Machine-learning estimates, not calculations

{"compound": "rhombohedral B13C2 (0001)/orthorhombic SrCaGe (001) interface", "method": "ML-estimated r2SCAN+rVV10", "remark": "this method failed a lab check: work of separation", "work of separation W_sep [J m⁻²]": 1.91}
{"compound": "cubic Nb3Pt (100)/cubic Ti3AlC (100) interface", "method": "ML-estimated r2SCAN+rVV10", "work of separation W_sep [J m⁻²]": 4.13}
{"compound": "cubic Co2FeAl (111)/cubic MgCu2 (100) interface", "method": "ML-estimated r2SCAN+rVV10", "work of separation W_sep [J m⁻²]": 3.28}
{"compound": "strontium (001) in contact with lithium phosphate (010)", "method": "ML-estimated r2SCAN+rVV10", "remark": "this method failed a lab check: a work of adhesion's change between two substrates", "work of separation W_sep [J m⁻²]": 0.4}
{"compound": "cubic niobium (100)/orthorhombic Ca3AsN (100) interface", "method": "ML-estimated r2SCAN+rVV10", "remark": "this method failed a lab check: work of separation", "work of separation W_sep [J m⁻²]": 1.66}
{"compound": "monoclinic Pt6Si5 (001)/cubic molybdenum (110) interface", "method": "ML-estimated r2SCAN+rVV10", "work of separation W_sep [J m⁻²]": 4.44}
{"compound": "hexagonal nickel antimonide (10-10)/tetragonal Zr3GeO8 (001) interface", "method": "ML-estimated r2SCAN+rVV10", "remark": "this method failed a lab check: work of separation", "work of separation W_sep [J m⁻²]": 0.42}
{"compound": "rhombohedral RbLaO2 (0001)/orthorhombic rubidium trisulfide (110) interface", "method": "ML-estimated r2SCAN+rVV10", "work of separation W_sep [J m⁻²]": 0.29}
{"compound": "cubic silver (110)/hexagonal indium nitride (11-20) interface", "method": "ML-estimated r2SCAN+rVV10", "remark": "this method failed a lab check: work of separation", "work of separation W_sep [J m⁻²]": 1.43}
{"compound": "cubic PrPt2 (111)/indium monoselenide (0001) [P-6m2] interface", "method": "ML-estimated r2SCAN+rVV10", "remark": "this method failed a lab check: work of separation", "work of separation W_sep [J m⁻²]": 1.27}
{"compound": "Im-3m Mo(110) on I-42d CuAlS2(110)", "method": "ML-estimated r2SCAN+rVV10", "remark": "this method failed a lab check: work of separation", "work of separation W_sep [J m⁻²]": 2.19}
{"compound": "tetragonal magnesium germanium arsenide (110)/rhombohedral KYS2 (0001) interface", "method": "ML-estimated r2SCAN+rVV10", "work of separation W_sep [J m⁻²]": 0.23}
{"compound": "orthorhombic SrSn (001)/cubic copper (110) interface", "method": "ML-estimated r2SCAN+rVV10", "work of separation W_sep [J m⁻²]": 1.76}
{"compound": "trigonal Sb2Te (0001)/cubic Pd3Sn (111) interface", "method": "ML-estimated r2SCAN+rVV10", "work of separation W_sep [J m⁻²]": 1.29}
{"compound": "tetragonal cobalt distannide (101)/cubic nickel disilicide (111) interface", "method": "ML-estimated r2SCAN+rVV10", "work of separation W_sep [J m⁻²]": 1.73}
{"compound": "gallium (010) in contact with molybdenum disilicide (110)", "method": "ML-estimated r2SCAN+rVV10", "remark": "this method has passed no lab check, and failed one on pairs that react", "work of separation W_sep [J m⁻²]": 2.31}
{"compound": "tantalum nitride (10-10) [P-6m2]/cubic Co2MnGa (110) interface", "method": "ML-estimated r2SCAN+rVV10", "work of separation W_sep [J m⁻²]": 2.64}
{"compound": "Fm-3m Au(100) on I-4 InPS4(100)", "method": "ML-estimated r2SCAN+rVV10", "remark": "this method failed a lab check: work of separation", "work of separation W_sep [J m⁻²]": 0.85}
{"compound": "hexagonal tungsten mononitride (10-10)/cubic zinc ferrite (100) interface", "method": "ML-estimated r2SCAN+rVV10", "remark": "this method failed a lab check: work of separation", "work of separation W_sep [J m⁻²]": 2}
{"compound": "Cmcm NbB(010) on Pm-3m AuZn(100)", "method": "ML-estimated r2SCAN+rVV10", "work of separation W_sep [J m⁻²]": 4.49}
{"compound": "P63/mmc Ta4AlC3(0001) on I4/mmm TiH2(101)", "method": "ML-estimated r2SCAN+rVV10", "work of separation W_sep [J m⁻²]": 4.18}
{"compound": "hexagonal nickel arsenide (10-10)/tetragonal copper indium diselenide (110) interface", "method": "ML-estimated r2SCAN+rVV10", "remark": "this method failed a lab check: work of separation", "work of separation W_sep [J m⁻²]": 0.59}
{"compound": "cubic aluminum (111)/cubic ScNi2 (111) interface", "method": "ML-estimated r2SCAN+rVV10", "work of separation W_sep [J m⁻²]": 4.43}
{"compound": "P63/mmc Hf(10-10) on P-3m1 MgCl2(0001)", "method": "ML-estimated r2SCAN+rVV10", "remark": "this method failed a lab check: work of separation", "work of separation W_sep [J m⁻²]": 0.5}